Machine-learning estimates, not calculations

Task: estimate the ML-DFT-r2SCAN result for diffusion of Hf-site Lu via Hf vacancies in HfO₂ (hafnium oxide) [P2₁/c, monoclinic] (monoclinic, q = -5).
Answer: migration barrier 2.94 eV